Approximate values from a learned model for real and hypothetical materials:

At the ML-HSE level, tetragonal VMoCl$_{6}$ [I-4m2] shows a predicted energy gap of 1.71 eV.

According to ML-r²SCAN, rhombohedral K3La3LuRbS8 [R-3m] has a high-frequency relative permittivity of 4.39.

At the ML-r2SCAN+rVV10 with HSE06 band edges level, fcc Pt(110) on top of orthorhombic Cs$_{2}$Se$_{3}$(010) (remark: this method failed a lab check) shows a Schottky barrier Φ$_{n}$ of 0.30 eV.

According to ML-HSE, triclinic TiMnMgSrO$_{6}$ [P-1] has a predicted energy gap of 3.40 eV.

According to ML-r2SCAN with HSE06's shift, In$_{2}$O$_{3}$-GeO$_{2}$-SnO$_{2}$-Al$_{2}$O$_{3}$ glass (29 mol% GeO$_{2}$, 26.1 mol% SnO$_{2}$ and 5.1 mol% Al$_{2}$O$_{3}$, balance In$_{2}$O$_{3}$) (remark: a learned potential made the glass; this method failed a lab check) has a predicted Tauc gap energy E$_{T}$ of 2.49 eV.

At the ML-r²SCAN level, the (100) surface of LaSb [Pm-3m] shows a surface energy γ of 0.67 J/m².

At the ML-r2SCAN+rVV10 with HSE06 band edges level, single-layer MoSi$_{2}$N$_{4}$/TiN(110) (remark: this method failed a lab check) shows a Schottky barrier Φ$_{n}$ of -0.09 eV.

According to ML-r²SCAN, the (100) face of cubic ZnGe$_{2}$MoO$_{8}$ [I-43m] has a VBM depth below vacuum of 8.01 eV.

At the ML-r²SCAN level, the (111) surface of Mn2Pd5Si [Cmmm] shows a surface energy γ of 1.62 J/m².

At the ML-HSE level, monoclinic W$_{4}$LiSrO$_{11}$ [P2/m] shows a heat of formation of -2.19 eV per atom.

At the ML-r²SCAN level, the (11-22) face of hexagonal Sn$_{2}$CoFeV [P-6m2] shows a WF of 4.37 eV.

According to ML-r²SCAN, the (112) face of tetragonal Ni$_{2}$La$_{5}$Si [I4/mcm] has a surface energy γ of 0.83 J/m².

According to an ML model of the study of a defect (r2SCAN+rVV10, against HSE06's band edges, with one trapped carrier's self-interaction removed), the point defect Pt$_{\mathrm{Mg}}$ in rhombohedral ordered MgTe$_{0.5}$Se$_{0.5}$ [R3m] (remark: further charges may be stable) has a defect formation energy (DFE) with E$_{F}$ at the center of the band gap, under defect-favoring growth conditions of 2.47 eV.

According to ML-GGA-PBEsol, Ni3AuN [Pm-3m] has a resistivity ρ at 300 K of 30.5 μΩ-cm.

According to an ML model of a dielectric-dependent hybrid with spin–orbit coupling, the β-(In$_{x}$Ga$_{1-x}$)$_{2}$O$_{3}$ (x = 0.25)/β-(In$_{x}$Ga$_{1-x}$)$_{2}$O$_{3}$ (x = 0.125) heterojunction on a (−201) β-Ga$_{2}$O$_{3}$ substrate (remark: this method failed a lab check) has a conduction band lineup (β-In$_{0.25}$Ga$_{1.75}$O$_{3}$ measured from β-In$_{0.5}$Ga$_{1.5}$O$_{3}$) of 0.12 eV.

At the ML-r2SCAN+rVV10 level, monoclinic HgGa$_{3}$RbKSbTe$_{7}$ [P2$_{1}$] shows an electron effective mass of 0.43 m0.

At the ML model of the study of adsorption in HSE06+D4 (starting from r2SCAN's structures) level, the (01-11) face of trigonal Al$_{2}$Ca [P-3m1] shows a HSE06-D4 adsorption energy of OH of -1.93 eV.

At the ML-r2SCAN+rVV10 level, monoclinic C$_{14}$H$_{10}$Cu$_{2}$N$_{6}$O [Pc] shows a hole effective mass of 5.4 m0.

According to ML-r2SCAN+rVV10, the (010) face of orthorhombic SrCuO$_{2}$ [Pna2$_{1}$] has a surface energy γ of 0.96 J/m².

At the ML-r2SCAN with hybrid band edges level, B$_{0.6}$Ga$_{0.4}$O$_{1.5}$ on top of single-layer WSe$_{2}$ (remark: a learned potential made the glass; this method failed a lab check) shows a conduction-edge offset (B$_{0.6}$Ga$_{0.4}$O$_{1.5}$ relative to WSe$_{2}$) of 0.80 eV.

According to ML-r2SCAN+rVV10, cubic CaRb$_{6}$F$_{8}$ [Fm-3m] has a bulk modulus K of 30.4 GPa.

According to ML-HSE06 with spin–orbit coupling, the In$_{0.25}$Ga$_{0.75}$As$_{0.25}$Sb$_{0.75}$/Cd$_{0.375}$Mg$_{0.625}$S$_{0.375}$Te$_{0.625}$ heterojunction on a (001) CdTe substrate (remark: this method failed a lab check) has a conduction band lineup (Cd$_{0.375}$Mg$_{0.625}$S$_{0.375}$Te$_{0.625}$ measured from In$_{0.25}$Ga$_{0.75}$As$_{0.25}$Sb$_{0.75}$) of 0.82 eV.

At the ML-r²SCAN level, the (10-11) face of rhombohedral Ni$_{15}$Fe$_{2}$La$_{2}$ [R-3m] shows a surface energy γ of 1.90 J/m².

At the ML-r²SCAN level, orthorhombic Pt$_{4}$Ho [Imma] shows a resistivity ρ at 300 K of 26.0 μΩ-cm.